Machine-learning estimates, not calculations

We ran ML-estimated HSE06 on the nearest-neighbour configuration of substitutional P on the C site and the Co interstitial in 4H-SiC (space group P63mc) (remark: shallow levels aren't counted) and found that its position of the +3/+2 level above the VBM is 0.04 eV.

When interstitial N and interstitial N side by side in monoclinic HfO2 (space group P21/c) is calculated with estimated HSE06 (remark: shallow levels aren't counted), the thermodynamic -4/-6 level above the valence band is 4.27 eV.

We ran ML-estimated HSE06 on a Ni atom occupying an Al site next to interstitial Cu in α-Al2O3 (remark: shallow levels aren't counted) and found that its E(-2/-3) − E_VBM is 7.85 eV.

We ran surrogate HSE06 on substitutional tungsten on the hafnium sublattice paired with a lithium interstitial in HfZrO4 (space group Pc) (an ordered alloy) (remark: shallow levels aren't counted) and found that its thermodynamic charge transition level (-2/-3) from the valence band is 5.16 eV.

When the 1NN complex of Ga on the Al sublattice with an interstitial H atom in wurtzite AlN (space group P63mc) is calculated with ML-HSE06 (remark: shallow levels aren't counted), the +1/-1 ionization level above the VBM is 3.28 eV.

We ran ML-estimated HSE06 on In on Zr's site next to Mg on Zr's site in m-ZrO2 (remark: shallow levels aren't counted) and found that its location of ε(0/-1) above the valence band edge is 1.01 eV.

We ran ML-predicted HSE06 on Pd on the Si sublattice directly beside a single Pd atom replacing Si in silicon (remark: shallow levels aren't counted) and found that its ε(+1/0) above the valence band maximum is 0.27 eV.

When the 1NN complex of N occupying one O site with the Fe_i defect in β-Ga2O3 (space group C2/m) is calculated with ML-predicted HSE06 (remark: shallow levels aren't counted), the +2/+1 level, VBM-referenced is 1.39 eV.